Machine-learning estimates, not calculations

We ran ML-estimated r2SCAN+rVV10 on ErSb (100) grown on CrO2 (101) and found that its work of interfacial separation is 2.23 J m⁻².

We ran ML-estimated r2SCAN+rVV10 on Er (10-10) grown on TiAl (001) and found that its work of interfacial separation is 3.14 J m⁻².

We ran ML-estimated r2SCAN+rVV10 on Nb (110) grown on Ni3S2 (10-11) and found that its work of interfacial separation is 3.51 J m⁻².

When Ti(0001) on SiO2(110) (rutile structure) is calculated with ML-estimated r2SCAN+rVV10 (remark: this method failed a lab check: a work of adhesion's change between two substrates), the work of separation (WoS) is 2.5 J m⁻².

We ran ML-estimated r2SCAN+rVV10 on Fm-3m NbC(100) on C2/m NbTe2(20-1) and found that its work of interfacial separation is 0.94 J m⁻².

We ran ML-estimated r2SCAN+rVV10 on Fm-3m Pt(111) on P-3m1 La2O2Se(0001) (remark: this method failed a lab check: work of separation) and found that its work of interfacial separation is 1.44 J m⁻².

When Hf5Si3 (10-10) grown on YPt2 (100) is calculated with ML-estimated r2SCAN+rVV10, the work of interfacial separation is 3.64 J m⁻².

We ran ML-estimated r2SCAN+rVV10 on fcc Co (111) grown on SrMg2Sb2 (10-11) (remark: this method failed a lab check: work of separation) and found that its work of interfacial separation is 1.51 J m⁻².

When Fm-3m Pt(100) on I41/a CaZnF4(001) is calculated with ML-estimated r2SCAN+rVV10 (remark: this method failed a lab check: work of separation), the work of interfacial separation is 0.54 J m⁻².

We ran ML-estimated r2SCAN+rVV10 on ScPt3 (100) grown on bcc W (100) and found that its work of interfacial separation is 5.18 J m⁻².

We ran ML-estimated r2SCAN+rVV10 on GeF2 (101) grown on AlGaN2 (010) [wurtzite (10-10)] and found that its work of interfacial separation is 1.25 J m⁻².

We ran ML-estimated r2SCAN+rVV10 on ZrMo2 (100) grown on Ag (111) and found that its work of interfacial separation is 2.76 J m⁻².

When Ag (100) grown on Pt (100) is calculated with ML-estimated r2SCAN+rVV10, the work of interfacial separation is 3.84 J m⁻².

We ran ML-estimated r2SCAN+rVV10 on InTe (111) grown on V3Ge (111) and found that its work of interfacial separation is 2.58 J m⁻².

We ran ML-estimated r2SCAN+rVV10 on Bi2SiO5 (100) grown on B6O (01-12) and found that its work of interfacial separation is 3.93 J m⁻².

We ran ML-estimated r2SCAN+rVV10 on Pm-3m TiRe(110) on F-43m InP(100) (remark: this method failed a lab check: work of separation) and found that its work of interfacial separation is 3.44 J m⁻².

We ran ML-estimated r2SCAN+rVV10 on I41/a ZrGeO4(001) on P213 RuGe(100) and found that its work of interfacial separation is 1.32 J m⁻².

We ran ML-estimated r2SCAN+rVV10 on YP (100) grown on IrO2 (110) and found that its work of interfacial separation is 2.02 J m⁻².

When the Re (0001)/Sn-terminated 211 MAX-type Zr2SnC (0001) interface is calculated with ML-estimated r2SCAN+rVV10 (remark: this method has passed no lab check, and failed one on pairs that react), the work of separation (WoS) is 3.5 J m⁻².

When NbPd3 (101) grown on W5Si3 (101) is calculated with ML-estimated r2SCAN+rVV10, the work of interfacial separation is 4.78 J m⁻².

When PrB6 (111) grown on monoclinic MoO2 (10-1) is calculated with ML-estimated r2SCAN+rVV10, the work of interfacial separation is 1.79 J m⁻².

When MgSc2S4 (110) grown on B6P (10-11) is calculated with ML-estimated r2SCAN+rVV10, the work of interfacial separation is 1.23 J m⁻².

We ran ML-estimated r2SCAN+rVV10 on HfMo2 (100) grown on AgCl (100) (remark: this method failed a lab check: work of separation) and found that its work of interfacial separation is 2.92 J m⁻².

We ran ML-estimated r2SCAN+rVV10 on the Pt (111)/ζ-Fe2N-type Mo2C (101) interface (remark: this method has passed no lab check, and failed one on pairs that react) and found that its work of separation (WoS) is 4.14 J m⁻².